ML-HSE06 + SOC predicts that AlAs/ZnSe0.6875Te0.3125 on GaAs(110) (remark: this method failed a lab check) has a hole barrier from AlAs into ZnSe0.6875Te0.3125 of -0.1 eV. ML-HSE06 + SOC predicts that the In0.9375Ga0.0625As0.9375Sb0.0625/Ga0.6875In0.3125As heterojunction on InP(001) (remark: this method failed a lab check) has a hole barrier from In0.9375Ga0.0625As0.9375Sb0.0625 into In0.3125Ga0.6875As of 0.1 eV. ML-HSE06 + SOC predicts that the Al0.6875Ga0.3125As0.6875P0.3125/Al0.875In0.125P heterojunction on Si0.625Ge0.375(001) (remark: this method failed a lab check) has a hole barrier from Al0.6875Ga0.3125As0.6875P0.3125 into In0.125Al0.875P of 0.5 eV. ML-HSE06 + SOC predicts that the AlP0.3125As0.6875/In0.1875Ga0.8125P0.5Sb0.5 heterojunction on InP(001) (remark: this method failed a lab check) has a hole barrier from AlAs0.6875P0.3125 into In0.1875Ga0.8125P0.5Sb0.5 of -0.7 eV. ML-HSE06 + SOC predicts that the Ga0.375In0.625As/Zn0.375Hg0.625Se heterojunction on In0.0625Ga0.9375As(001) (remark: this method failed a lab check) has a hole barrier from In0.625Ga0.375As into Hg0.625Zn0.375Se of 0.4 eV. ML-HSE06 + SOC predicts that the InP0.125As0.875/In0.1875Al0.8125As0.75Sb0.25 heterojunction on ZnSe0.25Te0.75(001) (remark: this method failed a lab check) has a hole barrier from InAs0.875P0.125 into In0.1875Al0.8125As0.75Sb0.25 of 0.1 eV. ML-HSE06 + SOC predicts that the Ga0.125In0.875P/AlSb heterojunction on InP(001) (remark: this method failed a lab check) has a hole barrier from In0.875Ga0.125P into AlSb of -0.9 eV. ML-HSE06 + SOC gives the Ga0.875In0.125As/AlAs heterojunction on AlP0.8125Sb0.1875(001) (remark: this method failed a lab check) a hole barrier from In0.125Ga0.875As into AlAs of 0.7 eV.